Compound  Space group  Case  Theory  Remark  Formation energy for EF in the middle of the band gap [eV]
Tl₆Cr₂Sn₃S₁₀  P1̄  vacant S site, in the growth limit that most favours this defect  ML-r2SCAN+rVV10 with HSE06 band edges  further charges may be stable  0.99